Machine-learning estimates, not calculations

| crystal | functional | remark | result |
|---|---|---|---|
| Ti6O(0001)/palladium monosilicide (101) interface | estimated r2SCAN+rVV10 | - | work of separation (WoS) 3.96 J/m^2 |
| YPd3(111)/tungsten carbide (10-10) interface | estimated r2SCAN+rVV10 | - | work of separation (WoS) 3.44 J/m^2 |
| ditungsten boride (101)/V6Si5(011) interface | estimated r2SCAN+rVV10 | - | work of separation (WoS) 4.79 J/m^2 |
| CaAg(001)/Co2AlSi2(0001) interface | estimated r2SCAN+rVV10 | - | work of separation (WoS) 2.27 J/m^2 |
| calcium fluoride (111)/calcium hydride iodide (001) interface | estimated r2SCAN+rVV10 | - | work of separation (WoS) 0.17 J/m^2 |
| MgAg(100)/bismuth ruthenate (100) interface | estimated r2SCAN+rVV10 | - | work of separation (WoS) 3.24 J/m^2 |
| magnesium(0001)/magnesium silicide (111) interface | estimated r2SCAN+rVV10 | this method failed a lab check: work of separation | work of separation (WoS) 0.82 J/m^2 |
| cubic germanium telluride (110)/RbSmS2(10-14) interface | estimated r2SCAN+rVV10 | - | work of separation (WoS) 0.45 J/m^2 |
| nickel monoaluminide (110)/cobalt(II,III) oxide (110) interface | estimated r2SCAN+rVV10 | this method failed a lab check: work of separation | work of separation (WoS) 2.27 J/m^2 |
| barium bismuthate (111)/SrMg2N2(0001) interface | estimated r2SCAN+rVV10 | - | work of separation (WoS) 1.25 J/m^2 |
| magnesium fluoride (100)/hafnium germanate (001) interface | estimated r2SCAN+rVV10 | - | work of separation (WoS) 0.92 J/m^2 |
| Pd7Se4(010)/LaZn5(10-10) interface | estimated r2SCAN+rVV10 | - | work of separation (WoS) 3.02 J/m^2 |
| Ni(001) on Li2CO3(001) (zabuyelite structure) | estimated r2SCAN+rVV10 | this method failed a lab check: a work of adhesion's change between two substrates | interfacial cleavage energy 0.6 J/m^2 |
| Pd3B(010)/palladium silicide (0001) interface | estimated r2SCAN+rVV10 | - | work of separation (WoS) 2.99 J/m^2 |
| zinc(10-10)/lead chloride (100) interface | estimated r2SCAN+rVV10 | this method failed a lab check: work of separation | work of separation (WoS) 0.28 J/m^2 |
| Pm-3m Ni3Ge(100) on Pnnm RuSb2(101) | estimated r2SCAN+rVV10 | this method failed a lab check: work of separation | work of separation (WoS) 3.36 J/m^2 |
| VNi3(101)/titanium nitride (100) interface | estimated r2SCAN+rVV10 | - | work of separation (WoS) 3.06 J/m^2 |
| Ru5Si3(010)/lead(111) interface | estimated r2SCAN+rVV10 | - | work of separation (WoS) 2.08 J/m^2 |
| magnesium iodide (0001)/Bi2GeTe4(0001) interface | estimated r2SCAN+rVV10 | - | work of separation (WoS) 0.21 J/m^2 |
| PaAs(100)/platinum digermanide (110) interface | estimated r2SCAN+rVV10 | - | work of separation (WoS) 1.72 J/m^2 |
| Cu15Si4(100)/TiTc(100) interface | estimated r2SCAN+rVV10 | - | work of separation (WoS) 4 J/m^2 |
| TiRe(110)/NdCd(110) interface | estimated r2SCAN+rVV10 | - | work of separation (WoS) 3.2 J/m^2 |
| MgAg(110)/Y3Ge4(001) interface | estimated r2SCAN+rVV10 | - | work of separation (WoS) 1.62 J/m^2 |
| ThNi2(10-11)/Cu3Al(021) interface | estimated r2SCAN+rVV10 | - | work of separation (WoS) 2.88 J/m^2 |
| Fd-3m LaPt2(100) on Cmcm ScGe2(001) | estimated r2SCAN+rVV10 | - | work of separation (WoS) 2.4 J/m^2 |
| radium(110)/c-BN(110) interface | estimated r2SCAN+rVV10 | this method failed a lab check: work of separation | work of separation (WoS) 1.2 J/m^2 |
| TbZn(100)/sodium iodide (100) interface | estimated r2SCAN+rVV10 | this method failed a lab check: work of separation | work of separation (WoS) 0.57 J/m^2 |
| Fm-3m Ca(100) on Cmcm TaB(111) | estimated r2SCAN+rVV10 | - | work of separation (WoS) 2.11 J/m^2 |
| Co2Al9(001)/silicon carbide (110) [F-43m] interface | estimated r2SCAN+rVV10 | this method failed a lab check: work of separation | work of separation (WoS) 3.26 J/m^2 |
| I-4 ZnGa2Se4(001) on Fm-3m YN(100) | estimated r2SCAN+rVV10 | - | work of separation (WoS) 1.43 J/m^2 |
| I-42d CuGaS2(101) on F-43m ZnSe(110) | estimated r2SCAN+rVV10 | - | work of separation (WoS) 0.64 J/m^2 |
| film of molybdenum(110) on lithium chloride (110) | estimated r2SCAN+rVV10 | this method failed a lab check: a work of adhesion's change between two substrates | interfacial cleavage energy 0.78 J/m^2 |